Surrogate-model predictions for possibly hypothetical materials (not first-principles results)

[ML-DFT (r2SCAN)] monoclinic FeZnGaGe (30-2) surface (space group P21/c, monoclinic): surface energy = 1.15 J/m^2
[ML-DFT (r2SCAN)] monoclinic LaBiO4 (010) surface (space group P2/c, monoclinic): surface energy = 0.82 J/m^2
[ML-DFT (r2SCAN)] Ba3N2 (space group P-3m1), (12-32) surface: surface energy = 0.29 J/m^2
[ML-DFT (r2SCAN)] Sr2Pd2Bi3 (space group C2/m), (131) surface: surface energy = 0.50 J/m^2
[ML-r2SCAN+U] tetragonal lithium hexafluoromolybdate(IV) (space group P42/mnm, tetragonal), (001) facet: surface energy = 0.42 J/m^2
[ML-r2SCAN+rVV10] orthorhombic Zr4InS2 (131) surface (space group Cmcm, orthorhombic): surface energy = 1.53 J/m^2
[ML-DFT (r2SCAN)] monoclinic Th3Au2Ge4 (100) surface (space group C2/m, monoclinic): surface energy = 1.19 J/m^2
[ML-r2SCAN+U] triclinic Ba8Fe7AlSi4O28 (11-1) surface (space group P-1, triclinic): surface energy = 0.84 J/m^2
[ML-r2SCAN+rVV10] triclinic Al12H36AgInI12N4 (001) surface (space group P-1, triclinic): surface energy = 0.13 J/m^2
[ML-DFT (r2SCAN)] orthorhombic TiSi2O6 (110) surface (space group Pnnm, orthorhombic): surface energy = 0.72 J/m^2
[ML-DFT (PBEsol)] Mo2TcGe (space group P42/mmc), (110) surface: surface energy = 2.39 J/m^2
[ML-DFT (r2SCAN)] rhombohedral Hf3Mn7Fe2 (0001) surface (space group R-3m, rhombohedral): surface energy = 2.33 J/m^2